crystal & space group & case & theory & remark & result \\
\hline
P63/mmc Na3Sb(10-10) on R-3c AlF3(0001) & - & - & ML-r2SCAN+rVV10 with HSE06 band edges & - & valence-band edge of Na$_3$Sb above that of AlF$_3$ 7.04 eV \\
RbBS$_3$ & P2$_1$/c, No. 14 & Cl substituting for S & ML-HSE06 & further charges may be stable & (+1/0) CTL above the VBM 1.28 eV \\
Ti$_2$Ge$_5$Mo$_4$ & P$\bar{3}$m1, No. 164 & - & ML-r2SCAN & - & electrical resistivity at 300 K 95 μΩ cm \\
CaBa$_2$P$_2$ & P2$_1$/c, No. 14 & - & ML-HSE06 & - & optical dielectric constant 6.42 \\